Learned estimates of DFT results for real and hypothetical materials.

ML-r2SCAN+rVV10 run on ZrNCl monolayer supported on Tl(0001) finished: unrelaxed work of separation = 0.4 J/m²
ML-r2SCAN+rVV10 run on monolayer MoSe2 on ZrSiS finished: unrelaxed work of separation = 0.3 J/m²
ML-r2SCAN+rVV10 run on monolayer WSSe (Se side down) on Cu(110) finished: unrelaxed work of separation = 0.9 J/m²
ML-r2SCAN+rVV10 run on SnS2 monolayer supported on PdBi2 finished: unrelaxed work of separation = 0.4 J/m²
ML-r2SCAN+rVV10 run on PtS2 monolayer supported on As(0001) finished: unrelaxed work of separation = 0.3 J/m²
ML-r2SCAN+rVV10 run on monolayer HfS2 on V(110) finished: unrelaxed work of separation = 2.9 J/m²
ML-r2SCAN+rVV10 run on monolayer WS2 on Td-MoTe2 finished: unrelaxed work of separation = 0.3 J/m²
ML-r2SCAN+rVV10 run on monolayer ZrNCl on Td-WTe2 finished: unrelaxed work of separation = 0.2 J/m²
ML-r2SCAN+rVV10 run on WS2 monolayer supported on Ag(100) finished: unrelaxed work of separation = 0.7 J/m²
ML-r2SCAN+rVV10 run on ZrS3 monolayer supported on Au(111) finished: unrelaxed work of separation = 0.5 J/m²
ML-r2SCAN+rVV10 run on SnSe monolayer supported on NiAl(110) finished: unrelaxed work of separation = 1.2 J/m²
ML-r2SCAN+rVV10 run on monolayer PtTe2 on ZrSiSe finished: unrelaxed work of separation = 0.3 J/m²